Estimated by a model fitted to DFT

orthorhombic ScAlO3 (110)/rhombohedral InF3 (0001) interface | ML-predicted r²SCAN+rVV10 | work of separation 1.51 J/m²
P-6m2 MoC(10-10) on Ibam SiS2(010) | ML-predicted r²SCAN+rVV10 (remark: this method failed a lab check: work of separation) | work of separation 0.38 J/m²
tetragonal W2B (211)/hexagonal Zr5Al3C (10-10) interface | ML-predicted r²SCAN+rVV10 | work of separation 4.21 J/m²
cubic Mg2Ge (111)/monoclinic Ba2Bi2O5 (100) interface | ML-predicted r²SCAN+rVV10 | work of separation 0.79 J/m²
P63/mmc Be(0001) on P-421m BaTe3(001) | ML-predicted r²SCAN+rVV10 (remark: this method failed a lab check: work of separation) | work of separation 0.63 J/m²
tetragonal MgGeP2 (001)/orthorhombic FeSe2 (101) interface | ML-predicted r²SCAN+rVV10 | work of separation 1.28 J/m²
cubic ThSe (100)/rhombohedral InSe (0001) interface | ML-predicted r²SCAN+rVV10 (remark: this method failed a lab check: work of separation) | work of separation 0.39 J/m²
I41/amd YSi2(001) on Im-3m Ta(100) | ML-predicted r²SCAN+rVV10 | work of separation 4.4 J/m²
P63/mmc Tc(0001) on P6/mmm ThNi2(10-11) | ML-predicted r²SCAN+rVV10 | work of separation 3.72 J/m²
Fd-3m LuIr2(111) on Pm-3m Cu3Au(110) | ML-predicted r²SCAN+rVV10 | work of separation 3.47 J/m²
Fm-3m Au(100) on P63mc CdSe(10-10) | ML-predicted r²SCAN+rVV10 (remark: this method failed a lab check: work of separation) | work of separation 1 J/m²
cubic PdAs2 (100)/cubic Na (100) interface | ML-predicted r²SCAN+rVV10 | work of separation 1.54 J/m²
cubic TbZn (110)/orthorhombic V3B4 (001) interface | ML-predicted r²SCAN+rVV10 | work of separation 3.55 J/m²
Fm-3m Ag(110) on Pnma PdSi(111) | ML-predicted r²SCAN+rVV10 | work of separation 2.15 J/m²
trigonal Zr5Te6 (11-20)/hexagonal YbSi2 (11-20) interface | ML-predicted r²SCAN+rVV10 | work of separation 1.41 J/m²
hexagonal Cr2AlC (0001)/tetragonal RuO2 (100) interface | ML-predicted r²SCAN+rVV10 | work of separation 4.4 J/m²
hexagonal Zr (0001)/orthorhombic Ag2GeO3 (001) interface | ML-predicted r²SCAN+rVV10 (remark: this method failed a lab check: work of separation) | work of separation 3.89 J/m²
cubic Ag (111)/cubic ErAs (100) interface | ML-predicted r²SCAN+rVV10 | work of separation 1.39 J/m²
tetragonal NbPd3 (101)/hexagonal Tc (0001) interface | ML-predicted r²SCAN+rVV10 | work of separation 4.98 J/m²
cubic Cu15Si4 (100)/cubic HoTe (100) interface | ML-predicted r²SCAN+rVV10 | work of separation 1.73 J/m²
rhombohedral Al4C3 (0001)/orthorhombic BaPdS2 (010) interface | ML-predicted r²SCAN+rVV10 | work of separation 0.82 J/m²
tetragonal PdHg (110)/cubic Au (100) interface | ML-predicted r²SCAN+rVV10 | work of separation 2.23 J/m²
cubic Na (100)/orthorhombic CaAg (010) interface | ML-predicted r²SCAN+rVV10 | work of separation 0.61 J/m²
monoclinic MoO2 (010)/cubic MgAl2O4 (111) interface | ML-predicted r²SCAN+rVV10 (remark: this method failed a lab check: work of separation) | work of separation 1.62 J/m²